Values estimated by a neural network (not first-principles results).

ML-r²SCAN+U predicts that Mn2Sn2O5 (space group Pc) has a hole effective mass of 2.20 m0. ML-r²SCAN+rVV10 predicts that K4Rb4HfSiTe8 (space group C2/m) has a hole effective mass of 2.28 m0. ML-HSE06 with spin-orbit coupling where it matters, averaged at 300 K, over all directions predicts that Au3AlN4 (space group Cmc21) (carriers: holes) has a HSE06 mean hole effective mass mh* of 0.71 m0. ML-HSE06 with spin-orbit coupling where it matters, averaged at 300 K, over all directions predicts that IrVS (space group P213) has a HSE06 mean hole effective mass mh* of 0.77 m0. ML-r²SCAN+rVV10 gives C14H20Cr2O (space group P-1) a hole effective mass of 30.2 m0. ML-r²SCAN+rVV10 predicts that C12Li9ClN2O (space group P-1) has a hole effective mass of 2.11 m0. ML-r²SCAN+rVV10 predicts that KTlCuGeBr5 (space group Cmc21) has a hole effective mass of 1.89 m0. ML-r2SCAN predicts that Li2Ni3PuO6 (space group C2/m) has a hole effective mass of 4.9 m0.